1. Cs4Au2O (I4/mmm): ML-DFT-r2SCAN volume 43 Å³ per atom
2. Zr(TeO3)2 (P2_1/c): ML-r2SCAN shifted to the HSE06 gap birefringence at long wavelengths 0.11
3. K4MnZnGe2 (P4mm), absolute temperature 300 K: ML-r2SCAN+rVV10 median speed (heat carriers) 1.8 km/s
4. Ba2BeP2 (Ibam): ML-DFT-HSE06 estimated band gap with spin-orbit coupling 1.1 eV
5. CrV2O8 (C2/c), at 300 K: ML-DFT-r2SCAN median speed (heat carriers) 2.8 km/s
6. Be2Al3As3Te2 (Imm2): ML-DFT-r2SCAN hole Frohlich coupling 0.4
7. SrHf2Zn2Fe4Mo2 (I4/mmm): ML-DFT-r2SCAN Young's modulus 114 GPa
8. NH4Be3H8 (P-1): ML-r2SCAN+rVV10 hydrostatic bulk modulus 15 GPa